Machine-learning estimates, not calculations

Calculations on the Co_Si substitutional defect next to a single C vacancy in 3C-SiC with surrogate HSE06 yield a binding energy with the Fermi level at mid-gap of 2.18 eV.
Calculations on the C_O-Ca_Si complex in α-quartz SiO2 (P3221) with ML-estimated HSE06 yield a binding energy (positive if they attract) (C_O(-1) + Ca_Si(-2) → C_O–Ca_Si(-3)) of -1.5 eV.
Calculations on a vacancy on the In site beside Nb at a Ga site in In0.5Ga0.5As, with In and Ga in alternate (001) planes (the real alloy is mostly random) with surrogate HSE06 yield a pair binding energy at total charge -1 of 0.97 eV.
With ML-HSE06, we obtain for I on N's site next to Si on Al's site in wurtzite AlN a binding energy (attraction positive) for I_N(0) + Si_Al(-1) → I_N–Si_Al(-1) of 1.71 eV.
Calculations on the Al_Zr-W_Zr pair in monoclinic ZrO2 (P21/c) with surrogate HSE06 yield a charge-conserving binding energy for Al_Zr(-1) + W_Zr(0) → Al_Zr–W_Zr(-1) of 0.11 eV.
With ML-HSE06, we obtain for La on Hf's site next to Lu on Hf's site in ferroelectric orthorhombic HfO2 a binding energy (attraction positive) for La_Hf(+1) + Lu_Hf(-1) → La_Hf–Lu_Hf(0) of 0.71 eV.
Calculations on the C_N-Na_i pair in wurtzite GaN (P63mc) with ML-HSE06 yield an equilibrium binding energy at the conduction band's bottom of 0.65 eV.
With ML-predicted HSE06, we obtain for a complex of Fe at a site normally held by Zr and one P atom in place of a host Si atom at nearest-neighbour separation in zircon-type ZrSiO4 a binding energy (positive if they attract) (Fe_Zr(+1) + P_Si(+1) → Fe_Zr–P_Si(+2)) of -0.27 eV.
Calculations on S on O's site next to Si on In's site in bixbyite In2O3 with ML-HSE06 yield a binding energy (positive if they attract) (S_O(+2) + Si_In(+1) → S_O–Si_In(+3)) of 0.49 eV.
With ML-estimated HSE06, we obtain for Ca replacing a W atom next to S at a Se site in 2H-WSe2 a charge-neutral pair binding energy of 0.55 eV.
Calculations on a complex of Zr substituting for Ga and a Be interstitial in β-Ga2O3 with ML-estimated HSE06 yield a binding energy (positive if they attract) (Zr_Ga(+1) + Be_i(0) → Zr_Ga–Be_i(+1)) of 0.18 eV.
Calculations on interstitial Ni next to interstitial vanadium (V, which isn't a vacancy) in diamond cubic Si (Fd-3m) with ML-hybrid DFT (HSE06) yield a binding energy (positive if they attract) (Fermi level at the valence band's top) of 0.19 eV.
Calculations on the La_Zn substitutional defect next to one Cr atom in an interstitial position in wurtzite ZnO with estimated HSE06 yield a binding energy with pair and constituents neutral of 0.18 eV.
Calculations on S on C's site next to interstitial Cl in C (Fd-3m) with surrogate HSE06 yield a complex binding energy for total charge +3 of -2.34 eV.
With ML-estimated HSE06, we obtain for a nearest-neighbor pair of substitutional Mg on the Ce sublattice and Al in place of one Ce atom in ceria (CeO2) (Fm-3m) a binding energy for Al_Ce(+1) + Mg_Ce(0) → Al_Ce–Mg_Ce(+1) of 1.25 eV.
With surrogate HSE06, we obtain for a complex of Ba on the Si site and a Mn atom at an interstitial site in HfSiO4 (I41/amd) a binding energy (attraction positive) for Ba_Si(-2) + Mn_i(+1) → Ba_Si–Mn_i(-1) of 1.59 eV.